ordered Sr$_{0.75}$Ca$_{0.25}$Al$_2$ in #139 was studied in ML-DFT-r2SCAN, where its bulk elastic modulus equals 48.1 GPa. Sm3NiAlO7 in Pmma was studied in ML-r2SCAN+U, where its bulk elastic modulus equals 161 GPa.